Q: What does ML-r2SCAN+U+rVV10 give for Ni6CoO8 in Cmmm?
A: The modulus of elasticity in shear is 98 GPa.

Q: What does ML-r²SCAN give for amorphous Ga43As27Te30 (remark: a learned potential made the glass)?
A: The total dielectric constant (electronic + ionic) is 17.0.

Q: What does ML-r²SCAN give for Li3Sc5O8 in R-3m?
A: The predicted bandgap is 0.00 eV.

Task: estimate the ML-r²SCAN result for La5Si3N9 in Cmce.
Answer: low-frequency dielectric constant 32.1

Task: estimate the ML-r²SCAN result for CaRhPdSn2 in P4/nmm.
Answer: bare plasma frequency ωpl 4.34 eV

Q: What does ML-r²SCAN give for the (1 0 5) face of Ge5OsZn4 in P4/mmm?
A: The surface energy γ is 0.67 J/m².

Task: estimate the ML-r²SCAN result for the (1 0 0) face of GaSc3O6 in P21/c.
Answer: IP 6.69 eV

Q: What does ML-r2SCAN+rVV10 give for SrHgTe2 in P2/c?
A: The effective mass of a hole (m*h) is 0.67 m0.

Q: What does ML-r2SCAN+rVV10 give for Pt2SeS in Pm-3n (remark: without LO-TO splitting)?
A: The highest Γ-point phonon frequency is 398 cm^-1.

Task: estimate the ML-r²SCAN result for Ga5CuBi2 in P4/mmm.
Answer: Drude plasma frequency calculated with r2SCAN 7.63 eV

Task: estimate the ML-r²SCAN result for Mg14MnBi in P-6m2.
Answer: bulk modulus 41.6 GPa

Q: What does ML-HSE06 give for the (320) surface of ZnFeO2 in Pna21 (from the bulk band edges)?
A: The IP is 5.35 eV.

Task: estimate the ML-r2SCAN+rVV10 with HSE06 band edges result for MgF2 (110) contacted by Au (110) (remark: this method failed a lab check).
Answer: electron Schottky barrier 3.19 eV

Task: estimate the ML-r²SCAN result for Ta4GeB in P4/mcc.
Answer: bare plasma frequency ωpl 3.78 eV

Task: estimate the ML-r²SCAN result for La3Ti2Al5Ni8 in R3m.
Answer: bulk modulus 106 GPa

Task: estimate the ML-r2SCAN+rVV10 with HSE06 band edges result for BaSrTi2O6 (100) [perovskite (110)] contacted by Rh (111) (remark: this method failed a lab check).
Answer: electron Schottky barrier 0.30 eV